Surrogate-model predictions

With ML-estimated r2SCAN+rVV10, we obtain for Pd<sub>3</sub>Sn (100) on top of TaP (001) an interfacial work of separation of 4.73 J/m^2.

Calculations on HfRu (110) on top of AgCd<sub>2</sub>GaS<sub>4</sub> (100) with ML-estimated r2SCAN+rVV10 (remark: this method failed a lab check: work of separation) yield an interfacial work of separation of 2.46 J/m^2.

Calculations on Fd-3m LiZn(100) on P-4m2 InGaP2(100) [zincblende (110)] with ML-estimated r2SCAN+rVV10 (remark: this method failed a lab check: work of separation) yield an interfacial work of separation of 1.39 J/m^2.

With ML-estimated r2SCAN+rVV10, we obtain for BeSe (110) on top of Ca<sub>2</sub>Ge (011) an interfacial work of separation of 0.91 J/m^2.

Calculations on HoTl (111) on top of Ta<sub>2</sub>C (0001) with ML-estimated r2SCAN+rVV10 yield an interfacial work of separation of 3.16 J/m^2.

With ML-estimated r2SCAN+rVV10, we obtain for YPt<sub>2</sub> (111) on top of AlP (110) (remark: this method failed a lab check: work of separation) an interfacial work of separation of 2.14 J/m^2.

With ML-estimated r2SCAN+rVV10, we obtain for Co<sub>2</sub>FeAl (111) on top of MnSb (10-11) an interfacial work of separation of 3.57 J/m^2.

Calculations on hexagonal YSi<sub>2</sub> (11-20) on top of W<sub>2</sub>C (101) with ML-estimated r2SCAN+rVV10 yield an interfacial work of separation of 3.55 J/m^2.